Estimated by a model fitted to DFT

BiGaO3(001)/K2MgH4(001) | surrogate r2SCAN+rVV10 | work of separation 0.42 J/m²
Ta4AlC3(0001)/hexagonal La(0001) | surrogate r2SCAN+rVV10 | work of separation 3.01 J/m²